orthorhombic Hf2MnRu4Zr3 (space group Cmcm, orthorhombic) by ML-DFT-r2SCAN => Drude plasma energy ħΩ_p 3.31 eV
monoclinic Cu2Mg3NbPb3Sr6 (space group C2, monoclinic) by ML-DFT-r2SCAN => Drude plasma energy ħΩ_p 1.60 eV
BaSr3Ti2 (space group Cmmm) by ML-DFT-r2SCAN => Drude plasma energy ħΩ_p 1.55 eV
tetragonal Ga3O2ScY2Zn2 (space group P4/mmm, tetragonal) by ML-DFT-r2SCAN => Drude plasma energy ħΩ_p 4.07 eV
tetragonal Al18Cu5GaLa6 (space group P4mm, tetragonal) by ML-DFT-r2SCAN => Drude plasma energy ħΩ_p 3.11 eV
tetragonal Ge3Ir3Os2Rh4 (space group P4/mmm, tetragonal) by ML-DFT-r2SCAN => Drude plasma energy ħΩ_p 4.89 eV
orthorhombic Al9BaCu2Mn6Y (space group Immm, orthorhombic) by ML-DFT-r2SCAN => Drude plasma energy ħΩ_p 2.22 eV
orthorhombic Al5Ir3Tb2 (space group Ibam, orthorhombic) by ML-DFT-r2SCAN => Drude plasma energy ħΩ_p 2.43 eV
tetragonal MnPt3Si4Y2 (space group P-4m2, tetragonal) by ML-DFT-r2SCAN => Drude plasma energy ħΩ_p 3.10 eV
tetragonal Ca2Ir4MnP3 (space group P-4m2, tetragonal) by ML-DFT-r2SCAN => Drude plasma energy ħΩ_p 2.05 eV
monoclinic GaMg3Pd (space group C2/m, monoclinic) by ML-DFT-r2SCAN => Drude plasma energy ħΩ_p 5.47 eV
tetragonal Ru4ScSn3 (space group I4/mmm, tetragonal) by ML-DFT-r2SCAN => Drude plasma energy ħΩ_p 4.16 eV